formula  space group  system  method  vacuum work function [eV]
Y2Pd9In  P4/mmm  (110)-oriented surface  ML-DFT-r2SCAN  4.17
La2Zn3Ga5  P-4m2  (110) surface  ML-DFT-r2SCAN  3.75